Machine-learning estimates, not calculations

orthorhombic Sr3GeO(100)/orthorhombic GdAlO3(100) interface by ML-r²SCAN+rVV10 -> interfacial work of separation 0.9 J m⁻²
Cmcm Pd3Te2(010) on P4/mbm Hf3Ge2(111) by ML-r²SCAN+rVV10 -> interfacial work of separation 2.97 J m⁻²
cubic ThP(100)/orthorhombic Sr2Nb2O7(010) interface by ML-r²SCAN+rVV10 (remark: this method failed a lab check: work of separation) -> interfacial work of separation 1.17 J m⁻²
RuAl(110) on Pt-ended PtCoO2(0001) (delafossite structure) by ML-r²SCAN+rVV10 (remark: this method has passed no lab check, and failed one on pairs that react) -> interfacial work of separation 5.67 J m⁻²
cubic YRh2(100)/cubic Ni(110) interface by ML-r²SCAN+rVV10 -> interfacial work of separation 3.4 J m⁻²
P63mc InN(10-10) on R-3m RbTmS2(0001) by ML-r²SCAN+rVV10 -> interfacial work of separation 0.38 J m⁻²
hexagonal WC(10-11)/hexagonal AlB2(10-11) interface by ML-r²SCAN+rVV10 -> interfacial work of separation 3.62 J m⁻²
orthorhombic CdP2(100)/orthorhombic InPO4(011) interface by ML-r²SCAN+rVV10 -> interfacial work of separation 0.82 J m⁻²
monoclinic As2Se3(010)/cubic CsF(100) interface by ML-r²SCAN+rVV10 -> interfacial work of separation 0.25 J m⁻²
orthorhombic BaAg2(011)/tetragonal Nb3Si2(111) interface by ML-r²SCAN+rVV10 -> interfacial work of separation 1.79 J m⁻²
hexagonal AlTi4N3(0001)/orthorhombic NiB(110) interface by ML-r²SCAN+rVV10 -> interfacial work of separation 4.94 J m⁻²
Pm-3m MgAu(110) on Pa-3 CuS2(110) by ML-r²SCAN+rVV10 -> interfacial work of separation 1.39 J m⁻²
hexagonal FeSn(0001)/cubic Cu(100) interface by ML-r²SCAN+rVV10 -> interfacial work of separation 3.13 J m⁻²
hexagonal Zr(0001)/tetragonal HfO2(101) interface by ML-r²SCAN+rVV10 (remark: this method failed a lab check: work of separation) -> interfacial work of separation 2.15 J m⁻²
cubic Ag(100)/tetragonal Hf2Si(001) interface by ML-r²SCAN+rVV10 -> interfacial work of separation 3.3 J m⁻²
tetragonal Sn(100)/tetragonal Cu2CdSiTe4(001) interface by ML-r²SCAN+rVV10 (remark: this method failed a lab check: work of separation) -> interfacial work of separation 0.62 J m⁻²
hexagonal NbSi2(10-10)/hexagonal Lu(10-10) interface by ML-r²SCAN+rVV10 -> interfacial work of separation 3.7 J m⁻²
P42/mnm MnO2(110) on R-3 Ba2BiSbO6(11-20) by ML-r²SCAN+rVV10 -> interfacial work of separation 1.4 J m⁻²
CoAl(110) on top of B-ended ZrB2(0001) by ML-r²SCAN+rVV10 (remark: this method has passed no lab check, and failed one on pairs that react) -> interfacial work of separation 4.73 J m⁻²
orthorhombic CaTi2O4(001)/hexagonal MgTe(10-10) interface by ML-r²SCAN+rVV10 (remark: this method failed a lab check: work of separation) -> interfacial work of separation 0.95 J m⁻²
TiSi2(021) [Cmcm]/cubic YMg(110) interface by ML-r²SCAN+rVV10 -> interfacial work of separation 2.69 J m⁻²
Imm2 SrSi6N8(010) on Fm-3m Li3Sb(111) by ML-r²SCAN+rVV10 -> interfacial work of separation 1.22 J m⁻²
Cu3Au(111) on top of ZrSi2(001) by ML-r²SCAN+rVV10 (remark: this method has passed no lab check, and failed one on pairs that react) -> interfacial work of separation 2.66 J m⁻²
P63mc AlN(0001)B on Fm-3m SrSe(100) by ML-r²SCAN+rVV10 -> interfacial work of separation 1.13 J m⁻²
trigonal ZrTe2(0001)/hexagonal LaCu2(10-11) interface by ML-r²SCAN+rVV10 -> interfacial work of separation 1.19 J m⁻²
hexagonal Co(10-11)/monoclinic Ni3Sn4(100) interface by ML-r²SCAN+rVV10 -> interfacial work of separation 3.06 J m⁻²
tetragonal FePt(001)/hexagonal TiB2(0001) interface by ML-r²SCAN+rVV10 -> interfacial work of separation 6.04 J m⁻²
cubic MgAu(110)/tetragonal HfSiO4(101) interface by ML-r²SCAN+rVV10 (remark: this method failed a lab check: work of separation) -> interfacial work of separation 1.76 J m⁻²
hexagonal AuSn(10-11)/cubic CoAl(110) interface by ML-r²SCAN+rVV10 -> interfacial work of separation 2.47 J m⁻²
tetragonal AlInAs2(112) [zincblende (110)]/cubic AlAs(100) interface by ML-r²SCAN+rVV10 -> interfacial work of separation 1.18 J m⁻²
cubic Bi2Ir2O7(111)/hexagonal ZnS(0001)A interface by ML-r²SCAN+rVV10 (remark: this method failed a lab check: work of separation) -> interfacial work of separation 1.41 J m⁻²
P63/mmc Tl(0001) on Pm-3m Ni3Si(111) by ML-r²SCAN+rVV10 -> interfacial work of separation 1.95 J m⁻²